Estimates, from a fitted model

In addition, the ML-estimated forbidden gap of Ba2In1.8Bi0.2O5 is 3.10 electron volts.
In addition, the ML-estimated hardness H of EuSmCuGa3 is 3.71 GPa.
In addition, the ML-estimated CTE of Mn0.97Mg0.02Ca0.0098Sr0.0002SiO3 is 11.1 10⁻⁶/K.
In addition, the ML-estimated v_L of SmCr0.7248V0.1812Ge3 is 4.98 km/s.